Estimated by a model fitted to DFT

When cubic ScS(100) on a tetragonal SrWO<sub>4</sub>(001) substrate is calculated with ML-estimated r2SCAN+rVV10 (remark: this method failed a lab check: work of separation), the work of separation W<sub>sep</sub> is 1.21 J/m2.

We ran ML-estimated r2SCAN+rVV10 on cubic HfRu(110) on a cubic ZnS(110) substrate (remark: this method failed a lab check: work of separation) and found that its work of separation W<sub>sep</sub> is 2.27 J/m2.